Estimates, from a fitted model

For each compound: ML-estimated band gap [eV]; ML-estimated volume per atom [Å³ per atom]; ML-estimated dielectric constant; ML-estimated Debye characteristic temperature [kelvin]; ML-estimated thermal conductivity [W/(m K)]
SnHg$_7$P$_4$Cl$_6$ is 1.9, 24.6, 17.3, 150, 0.60
MgLaAlO$_4$ is 5.9, 11.36, 18.0, 580, 4.25
CsRuSe$_2$O$_7$ is 2.4, 16.80, 8.7, 220, 1.53
SbAl4O6(OH)3 is 4.9, 9.46, 9.4, 590, 3.20
Er$_{0.3}$Gd$_{0.7}$VO$_4$ is 3.6, 13.61, 11.4, 400, 6.4
Ag3AlS3 is 2.1, 20.5, 11.2, 180, 0.326
FeBr$_{0.1}$As$_{0.9}$Se$_3$ is 0.9, 23.6, 15.7, 190, 2.12
Ga$_{1.9}$Al$_{0.1}$SiPbSe$_6$ is 2.2, 25.7, 18.2, 190, 0.64